All values below are estimates from a machine-learned model of what the named method would give, not calculations or measurements. Some random noise has been added.

Modelling the Se4V cluster in diamond cubic Si with an interstitial lithium atom attached with surrogate HSE06, one finds that the interstitial detachment energy (cost of moving the added interstitial far from the cluster, all species neutral) is about 0.80 eV.
In this work, the interfacial work of separation (both surfaces relaxed, impurity retained by the one that binds it more strongly) for Al3Sc(111) in contact with MgF2(110) across an interface containing hydrogen at an areal density of 11.8 nm^-2 (remark: this method failed a lab check: a work of adhesion's change between two substrates) at the surrogate r2SCAN+rVV10 level is 0.41 J/m^2.
Question: For an overlayer of Pb(111) on B-terminated VB2(0001) with 8.6 oxygen atoms per square nanometre at the buried interface (remark: this method has passed no lab check, and failed one on pairs that react), what is the interfacial work of separation in surrogate r2SCAN+rVV10? Answer: 1.08 J/m^2.
According to surrogate r2SCAN, the dopant segregation energy (best interface site relative to the semiconductor interior, negative if the interface is preferred) for substitutional aluminum on the Si site at the Mo8P5/Si(111) interface (remark: an idealized interface) equals about -1.7 eV.
Method: surrogate r2SCAN; property: best-site segregation energy; structure: magnesium occupying one Si site in the interfacial region of Hf4CuSi4/Si(110) (remark: an idealized interface); value: -2.95 eV.
What does surrogate r2SCAN+rVV10 give for the work of separation of Si2N2O(110) coated with Co(0001), with 1.3e15 atoms/cm² of chlorine at the boundary (remark: this method failed its lab check)? 1.0 J/m^2.
Question: For a film of Pd(001) on SrMoO3(110) with 0.33 ML of manganese at the interface (remark: not checked against measurements), what is the relaxed separation energy per unit area in surrogate r2SCAN? Answer: about 1.59 J/m^2.
At the surrogate r2SCAN level, the interfacial work of separation (both surfaces relaxed, impurity retained by the one that binds it more strongly) for Fe(110)/NiGe(011) with 12.2 atoms of hydrogen per square nanometre between film and substrate (remark: not checked against measurements) is about 1.9 J/m^2.
Surrogate HSE06 predicts the attachment energy (one extra neutral interstitial joining a neutral cluster, positive if bound) for a cluster of one Zn substituted next to a vacancy in diamond cubic Si after capturing one molybdenum atom in an interstitial position to be 2.7 eV.
Our surrogate HSE06 estimate of the binding energy (positive if they attract) (between neutral defects) for Sc_Si-Alᵢ in zinc-blende Si₀.₅Ge₀.₅ (ordered alloy structure) is 3.3 eV.
Checked the surrogate HSE06 binding energy (positive if they attract) (between neutral defects) for a Pd-on-Si substitution neighboring a Pd interstitial defect in hafnon (HfSiO4) and got 6.4 eV.
System: a layer of Cu(111) on a substrate of N-terminated tungsten carbide-structured TaN(0001) with 9.6e14 chlorine atoms per square centimetre sandwiched between them (remark: this method has passed no lab check, and failed one on pairs that react); functional: surrogate r2SCAN+rVV10; work of separation (relaxed, with the impurity staying on whichever surface gives the lower energy): 0.39 J/m^2.
The interfacial work of separation for the interface between K(110) and LaB6(111) containing zirconium at an areal density of 9.4 nm^-2 (remark: this method has passed no lab check, and failed one on pairs that react), according to surrogate r2SCAN+rVV10, is 0.8 J/m^2.
The surrogate r2SCAN prediction for the dopant segregation energy (best interface site relative to the semiconductor interior, negative if the interface is preferred) of a substitutional bismuth atom placed at the YRh5-on-Si(110) interface (remark: an idealized interface) is -0.9 eV.
Result for a complex of a Hf vacancy defect and Sc substituting for Hf (VHf–ScHf) in hafnon (HfSiO4), surrogate HSE06 level, binding energy (positive if they attract) (between neutral defects): -0.7 eV.
Question: For a film of CuAu(101) on TiSi(210) with 6.2 atoms of carbon per square nanometre at the interface (remark: not checked against measurements), what is the relaxed separation energy per unit area in surrogate r2SCAN? Answer: 1.7 J/m^2.
